Estimates, from a fitted model

For each compound: ML-estimated forbidden gap [eV]; ML-estimated formation energy [eV/atom]; ML-estimated bulk modulus B [GPa]; ML-estimated elastic modulus [GPa]
Al4SiAu0.1C3.9: 2.27 -0.27 180 278
LiCaAlCl6: 7.53 -2.24 23 28.1
Lu0.2Er0.8VO4: 3.69 -3.17 140 143
DyAgTe2: 1.17 -1.02 45 56
Ba3AsN: 1.06 -0.99 34 42.2
K2CuSnSe4: 1.49 -0.82 22 28.3
Ga2B(AsSe4)3: 1.78 -0.27 20 28.3
BiSBr0.98Cl0.02 [Pnma]: 1.92 -0.58 27 32.5